Surrogate-model predictions

We ran surrogate HSE06 hybrid DFT on the C_Ga–Ni_Ga center in wurtzite gallium nitride (space group P6_3mc, no. 186) and found that its complex binding energy (isolated defects minus complex) for neutral defects is 3.03 eV.
We ran ML-HSE06 hybrid DFT on K on Al's site next to interstitial Mn in α-Al2O3 (space group R-3c) and found that its complex binding energy (isolated defects minus complex) for K_Al⁻ + Mn_i³⁺ → (K_Al–Mn_i)²⁺ is 2.8 eV.
We ran ML-estimated HSE06 hybrid DFT on the Zn_Ge–Cu_i center in germanium-I and found that its complex binding energy (isolated defects minus complex) for Zn_Ge²⁻ + Cu_i⁺ → (Zn_Ge–Cu_i)⁻ is 0.77 eV.
When the complex formed by an interstitial Cu atom and an interstitial vanadium atom in 4H-silicon carbide is calculated with estimated HSE06 hybrid DFT, the complex binding energy (isolated defects minus complex) for Cu_i⁺ + vanadium_i⁺ → (Cu_i–vanadium_i)²⁺ is 0.33 eV.
We ran surrogate HSE06 hybrid DFT on the As_Ga–Ni_Ga center in zincblende gallium arsenide and found that its complex binding energy (isolated defects minus complex) for As_Ga⁺ + Ni_Ga⁻ → (As_Ga–Ni_Ga)⁰ is 0.28 eV.
When N on O's site next to interstitial O in beta-Ga2O3 (space group C2/m) is calculated with estimated HSE06 hybrid DFT, the complex binding energy (isolated defects minus complex) for Fermi level at the conduction band minimum is -0.59 eV.
When I on O's site next to interstitial O in monoclinic HfO2 (space group P21/c) is calculated with surrogate HSE06 hybrid DFT, the complex binding energy (isolated defects minus complex) for I_O³⁺ + O_i²⁺ → (I_O–O_i)⁵⁺ is 0.88 eV.
When the Be_In–Cl_O center in cubic indium(III) oxide is calculated with ML-estimated HSE06 hybrid DFT, the complex binding energy (isolated defects minus complex) for Be_In⁺ + Cl_O⁺ → (Be_In–Cl_O)²⁺ is 0.54 eV.